Estimated by a model fitted to DFT

compound, space group, case, method, result
m-HfO2, -, nearest-neighbor C_i–Cu_i pair, estimated HSE, "pairing energy (C_i^{0} + Cu_i^{+} -> (C_i-Cu_i)^{+}, positive = bound) 0.75 eV"
beta-Si3N4, -, nearest-neighbor Li_i–Na_i pair, ML-HSE, "pairing energy (neutral pair from neutral constituents, positive = bound) 2.52 eV"
GaAs (gallium arsenide), -, nearest-neighbor Ca_Ga–F_As pair, ML-predicted HSE, "pairing energy (neutral pair from neutral constituents, positive = bound) 2.35 eV"
Si, -, nearest-neighbor As_Si–Cr_i pair, surrogate HSE, "pairing energy (As_Si^{+} + Cr_i^{0} + e⁻ -> (As_Si-Cr_i)^{0}, positive = bound) 0.16 eV"
alpha-quartz SiO2, P3_221, defect pair of germanium at the silicon position and the vanadium interstitial, ML-HSE, "pairing energy (Ge_Si^{0} + vanadium_i^{-} -> (Ge_Si-vanadium_i)^{-}, positive = bound) 1.79 eV"
4H-SiC, -, nearest-neighbor Ga_C–Ge_Si pair, ML-estimated HSE, "pairing energy (Ga_C^{0} + Ge_Si^{0} -> (Ga_C-Ge_Si)^{0}, positive = bound) 0.06 eV"
ZnO (zinc oxide), -, nearest-neighbor Be_Zn–Na_Zn pair, ML-HSE, "pairing energy (Fermi level in the middle of the gap, positive = bound) 0.18 eV"
sapphire (Al2O3), -, defect pair of silicon at the aluminum position and the vanadium interstitial, ML-HSE, "pairing energy (Si_Al^{2-} + vanadium_i^{-} -> (Si_Al-vanadium_i)^{3-}, positive = bound) 2.26 eV"
β-Ga2O3, C2/m, F on O's site next to interstitial Mn, ML-HSE, "pairing energy (F_O^{+} + Mn_i^{3+} -> (F_O-Mn_i)^{4+}, positive = bound) -1.16 eV"
HfZrO4 (hafnium zirconium oxide), Pc, "nearest-neighbor Ga_O–Sc_Zr pair, long-range-ordered alloy", estimated HSE, "pairing energy (Fermi level in the middle of the gap, positive = bound) 1.08 eV"